Estimates, from a fitted model

ML-estimated fundamental gap [eV]:
OsCl1.96Br0.04O: 1.09
In0.1Ga0.9As: 1.26
As2Li4Sr: 1.80
P4Pb9Se15: 1.22
Ag6CsSe6SmSr: 1.36
Ca3In2N4: 1.81
Na3Bi0.9V0.1O4: 2.54
Sn0.75Ge0.25Se: 0.91
Cu2GeSeTe2: 0.48
SrI0.06Cl1.94: 7.20
Ca2Te4Ti: 0.40
As2Cd4Cl3: 1.91
Ba5Ga6MgSe15: 2.55
Cs2AgBi0.29Sb0.71Cl6: 2.67
Ba2.95Cu0.05Cr2O8: 1.10
Mg3S2Se: 4.74
Nb3O10S [Fddd]: 3.40
ClGaO: 5.08
rhodium orthophosphate: 2.48
K0.08NbO4Sm0.92: 4.73
Li2Mo3O16Se3: 3.26
Ge0.75OC0.25: 3.45
PbB5NO11: 3.71
Ca2MoNiO6 [Fm-3m]: 1.96
SnH5CI2.4Br0.6N2: 1.72
Cl2O8OsSc2Sr4: 1.77
Cs4Ge3S14: 2.80
F3GeTl: 4.32
PbTe0.5Se0.35S0.1425O0.0075: 0.33
Ba0.2Sr0.3TaO3: 3.80
Cd0.53Zn0.47GeAs2: 0.85
F2GeO3Sr2: 5.56